Properties predicted by machine learning for real and hypothetical materials (not calculations):

With ML-r²SCAN, we obtain for MnGe2O6 (No. 15) an electronic dielectric constant of 4.22.
With ML-r²SCAN, we obtain for La5Mn2B6(0001) surface (No. 166) a work function φ of 3.08 eV.
Calculations on C vacancy in SiC3 (F-43m) with ML-HSE06 (remark: further charges may be stable) yield an E(0/−1) - E_VBM of 1.82 eV.
Calculations on CaZnAs2O7 (No. 2) with ML-r²SCAN yield a static εr of 11.1.
With ML-r2SCAN+rVV10, we obtain for Rh(001) on Sr-ended SrSnO3(010) (orthorhombic perovskite structure) (remark: this method failed a lab check) an ideal work of separation of 1.18 J/m².
With an ML model of a learned potential, we obtain for Ge18Se37Sb45 glass a specific mass of 5.35 g/cm3.
With ML-r²SCAN, we obtain for SrSb2 (No. 69) a predicted E_gap of 0.00 eV.
Calculations on Ag2InSbSe4(110) surface (No. 119) with ML-r²SCAN yield a work function φ of 4.76 eV.
Calculations on HfAl6SbRu3Pt (No. 1) with ML-r²SCAN (remark: without LO-TO splitting) yield a highest Γ-point phonon frequency of 383 cm^-1.
With ML-r²SCAN, we obtain for Lu3Tc on an a-HfO2 substrate (remark: a learned potential made the glass; this method failed a lab check) an effective work function of 3.29 eV.
With ML-r2SCAN, from the Fermi surface, we obtain for MnIr6In5 (Cmmm) an average plasma frequency ωp of 3.97 eV.
Calculations on a neutral O vacancy in Cu8TiTa7O24 (P2) (O-rich) with ML-r²SCAN yield a defect formation enthalpy ΔHf of 4.37 eV.